{"formula": "Ca4O27V6Zn8", "sg": "P-1, #2", "xc": "ML-r²SCAN+U", "effective mass of holes [m₀]": 8.4}
{"formula": "GaSe2Tl", "sg": "C2/c, #15", "xc": "ML-r2SCAN meta-GGA", "effective mass of holes [m₀]": 0.54}
{"formula": "HO2Sc", "sg": "P2_1/m, #11", "xc": "ML-r2SCAN meta-GGA", "effective mass of holes [m₀]": 1.90}
{"formula": "FNO6Ti4", "sg": "Cm, #8", "xc": "ML-r²SCAN+U", "effective mass of holes [m₀]": 4.9}
{"formula": "Li4CeO4", "sg": "Cmcm", "xc": "ML-r²SCAN+U", "effective mass of holes [m₀]": 2.50}
{"formula": "AsCuMnO6", "sg": "P4_2nm, #102", "xc": "ML-r2SCAN meta-GGA", "effective mass of holes [m₀]": 1.74}
{"formula": "C16H11AgF2N3S2P", "sg": "P-1, #2", "xc": "ML-r²SCAN+rVV10", "effective mass of holes [m₀]": 8.2}
{"formula": "CdK2S4Si", "sg": "C2/c, #15", "xc": "an ML model of a calculation of effective masses (r²SCAN on HSE06's structure, without spin-orbit coupling)", "⟨m_h*⟩ [m₀]": 2.13}
{"formula": "CI3Rb", "sg": "P2_12_12_1, #19", "xc": "ML-r²SCAN+rVV10", "effective mass of holes [m₀]": 2.17}
{"formula": "B9Rb4Se9", "sg": "P-1, #2", "xc": "ML-r2SCAN meta-GGA", "effective mass of holes [m₀]": 3.6}
{"formula": "Rb2K2O(PO2)2", "sg": "Immm", "xc": "ML-r2SCAN meta-GGA", "effective mass of holes [m₀]": 1.57}
{"formula": "C12H21NO", "sg": "P21", "xc": "ML-r²SCAN+rVV10", "effective mass of holes [m₀]": 12.0}